# Estimates from a network trained on simulations for materials that may not exist (not calculations)

When P6/mmm YSi2(10-11) on Pm-3m YMg(110) is calculated with ML-r2SCAN+rVV10, the contact potential is 0.3 eV.

When Br1 H1 I1 Rb3 [No. 11] is calculated with ML-DFT-HSE06, the estimated direct band gap is 4.3 eV.

We ran ML-DFT-r2SCAN on ZrCoGe2W3 [Cmc21] and found that its T_vis of a 10 nm film is 19 %.

When Al2 As4 Be1 Cs2 Li2 [No. 72] is calculated with ML-DFT-HSE06, the estimated direct band gap is 2.1 eV.

We ran ML-HSE06 + spin-orbit coupling on the junction between AlAs and In₀.₇₅Al₀.₁₈₇₅Ga₀.₀₆₂₅As₀.₇₅Sb₀.₂₅, pseudomorphic on GaAs(001) and found that its estimated Eg(In₀.₇₅Al₀.₁₈₇₅Ga₀.₀₆₂₅As₀.₇₅Sb₀.₂₅) is 0.51 eV.

When Cu1 In1 Y2 [No. 6] is calculated with ML-DFT-r2SCAN, the Young's modulus is 72 GPa.

When C2H7I3O3 [Pna21] is calculated with ML-r2SCAN+rVV10 shifted to the HSE06 gap, the energy at which direct absorption first reaches 1 per micrometre is 3.1 eV.

We ran ML-DFT-r2SCAN on Ba1 Be13 [No. 226] and found that its fraction of incident sunlight absorbed by an opaque specimen is 46 %.